ML-hybrid DFT (HSE06) gives BiTa2O6Cl (Imma) a predicted E_g^SOC of 3.50 eV.

ML-r2SCAN+rVV10 predicts that Zr3Cu7Te9Rh3Se2 (P4/mbm) has a predicted E_g^SOC of 0.00 eV.

ML-hybrid DFT (HSE06) gives In17Ga6SbO36 (P1) a predicted E_g^SOC of 1.41 eV.

ML-hybrid DFT (HSE06) predicts that CsNdNb2O7 (P4/mmm) (remark: 4f levels left out) has a predicted E_g^SOC of 3.09 eV.